Cl$_3$Hg$_2$Li$_4$Se$_3$Ta$_6$ (P$\bar{1}$); ML-r2SCAN+D4; formation energy from the elements: -0.90 eV/atom
FeN$_2$Ti$_4$ (Cmcm); ML-DFT (r2SCAN); formation energy from the elements: -1.23 eV/atom
Br$_4$LiNaSn (Imma); ML-r2SCAN+rVV10; formation energy from the elements: -1.32 eV/atom
FeHfMnS$_4$ (P4$_1$22); ML-DFT (r2SCAN); formation energy from the elements: -1.22 eV/atom